A fitted model's guesses for possibly hypothetical materials (not first-principles results).

ML-r2SCAN+rVV10 predicts that CoPt(101)/B₂TiO₅(010) [Cmcm] (remark: this method failed a lab check) has a work of separation W_sep of 0.93 J m⁻². ML-r2SCAN+rVV10 gives YH₂(110)/Li₂S(110) (remark: this method failed a lab check) a work of separation W_sep of 0.97 J m⁻². ML-r2SCAN+rVV10 gives AlTi₄N₃(0001)/Li₃As(0001) (remark: this method failed a lab check) a work of separation W_sep of 1.47 J m⁻². ML-r2SCAN+rVV10 gives W₂B(101)/SnSb₂Te₄(0001) (remark: this method failed a lab check) a work of separation W_sep of 2.11 J m⁻². ML-r2SCAN+rVV10 gives F-43m ZnS(110) on P63/mmc AgAlO2(11-20) (remark: this method failed a lab check) a work of separation W_sep of 0.88 J m⁻². ML-r2SCAN+rVV10 gives Ar(100)/SrF₂(110) (remark: this method failed a lab check) a work of separation W_sep of 0.12 J m⁻². ML-r2SCAN+rVV10 gives YScO₃(100)/Ge(100) (remark: this method failed a lab check) a work of separation W_sep of 1.12 J m⁻². ML-r2SCAN+rVV10 gives R32 Ni3S2(10-11) on I-42d CdSiAs2(101) (remark: this method failed a lab check) a work of separation W_sep of 0.81 J m⁻². ML-r2SCAN+rVV10 gives AgScO₂(0001)/CaGe₂O₅(010) (remark: this method failed a lab check) a work of separation W_sep of 1.01 J m⁻². ML-r2SCAN+rVV10 predicts that P21/c TaON(100) on P21/c LaTaO4(001) (remark: this method failed a lab check) has a work of separation W_sep of 1.45 J m⁻². ML-r2SCAN+rVV10 gives Sb₂Se₃(100)/ZnAl₂O₄(100) (remark: this method failed a lab check) a work of separation W_sep of 0.88 J m⁻². ML-r2SCAN+rVV10 predicts that SrTiO₃(100)/cubic GaN(110) (remark: this method failed a lab check) has a work of separation W_sep of 1.95 J m⁻². ML-r2SCAN+rVV10 predicts that Xe(111)/AlSb(111)B (remark: this method failed a lab check) has a work of separation W_sep of 0.14 J m⁻². ML-r2SCAN+rVV10 predicts that P-3m1 ZrS2(0001) on Fm-3m LaMg3(110) (remark: this method failed a lab check) has a work of separation W_sep of 1.40 J m⁻². ML-r2SCAN+rVV10 gives Ni(100)/CdP₂(100) (remark: this method failed a lab check) a work of separation W_sep of 2.40 J m⁻². ML-r2SCAN+rVV10 gives ScAlN₂(010) [wurtzite (10-10)]/Cd₂GeAs₄(001) (remark: this method failed a lab check) a work of separation W_sep of 1.17 J m⁻².